Machine-learning estimates, not calculations

formula, space group, case, functional, result
monoclinic HfO2, -, La at the Hf position next to K at an interstitial site, ML-predicted HSE06, association energy (positive if bound) for (La(Hf)-K(i))⁺² formed from La(Hf)⁺¹ + K(i)⁺¹ 0.11 eV
4H-SiC, P63mc, Mg on Si's site next to Se on Si's site, ML-estimated HSE06, association energy (positive if bound) for (Mg(Si)-Se(Si))⁻¹ formed from Mg(Si)⁻² + Se(Si)⁺¹ 1.21 eV